# Surrogate-model predictions for possibly hypothetical materials (not calculations)

According to ML-r²SCAN+rVV10, trigonal Ga4H43C16N9 (space group P3221) has an effective mass of a hole (m*h) of 6.3 m_0.